- RbBiAs2S7 (space group P21/c): ML-r²SCAN+rVV10 density-of-states mass m_d* for holes 4.6 m₀
- sodalite-type Mg4P6N12S, (100)-oriented surface: ML-DFT-r2SCAN azimuthally averaged tensile surface stress 2.61 N/m
- Mg4Zn2Sn3 (space group Pmmm): ML-DFT-r2SCAN Young's modulus 39.9 GPa
- Y2Al3Pd (space group Pmm2): ML-DFT-r2SCAN v_t 3.22 km s⁻¹
- Mg4Cu7Ni4Ir (space group P31m): ML-DFT-r2SCAN real permittivity ε′ at 633 nm -8.8
- ScInN2 (space group Pmc21): ML-DFT-r2SCAN phonon free energy F_ph(600 K) -47 meV/atom
- Sc3SnS6 (space group Cmc2_1): ML-r²SCAN+rVV10 electronic DOS g(E_F) 0.150 per eV per atom
- Ba3Sr2Ag (space group Immm): ML-DFT-r2SCAN cohesive energy per atom with spin-orbit coupling (SOC) 2.16 eV atom⁻¹
- KRhSe2 (space group C2/c): ML-r²SCAN+rVV10 C66 18.3 GPa
- Hf11NiO24 (space group I4cm): ML-r²SCAN+U and HSE06 reflectance in the transparent region below the gap 0.154
- KCd(OGeN)3 (space group Pnma): ML-r²SCAN + spin-orbit coupling valence-band spin-splitting coefficient α 0.0000 eV Å
- YMgCd4Sb2 (space group R-3m): ML-DFT-r2SCAN −Re(ε)/Im(ε) at a wavelength of 633 nm 0.09